cubic perovskite CaMnO3, Ca–Mn antisite pair, charge: 0 | ML-DFT-r2SCAN | energy to exchange two nearby atoms: 5.45 eV
TiGa2Ru (space group Immm), Ti and Ga on each other's sites, charge: 0 | ML-DFT-r2SCAN | energy to exchange two nearby atoms: 1.17 eV
LaBi2 (space group P2_1/c), Bi–La antisite pair, charge: 0 | ML-DFT-r2SCAN | energy to exchange two nearby atoms: 3.05 eV
CaGaAg (space group P4/nmm), Ca–Ga antisite pair, charge: 0 | ML-DFT-r2SCAN | energy to exchange two nearby atoms: 1.87 eV